Formula, Space group, Theory, Estimated band gap [eV]
Rb4BeAs2, "R-3m, no. 166", ML-r2SCAN+rVV10, 1.06
Al2CuO4, "I4/mmm, no. 139", ML-r²SCAN, 0.29
K2WO4, Fddd, ML-r2SCAN+rVV10, 5.10
Ti21Al21CrFe7Ru14Pt2, "Cm, no. 8", ML-r²SCAN, 0.00